crystalline NiW gate on a-ZrO2 by ML-DFT-r2SCAN (remark: a learned potential made the glass; this method failed a lab check) → effective work function (EWF) 4.06 eV
crystalline Ti3Ru on amorphous HfSiO4 by ML-DFT-r2SCAN (remark: a learned potential made the glass; this method failed a lab check) → effective work function (EWF) 4.03 eV
Nb3Tl gate on a-HfO2 by ML-DFT-r2SCAN (remark: a learned potential made the glass; this method failed a lab check) → effective work function (EWF) 3.88 eV
SbCu gate on a-ZrO2 by ML-DFT-r2SCAN (remark: a learned potential made the glass; this method failed a lab check) → effective work function (EWF) 4.57 eV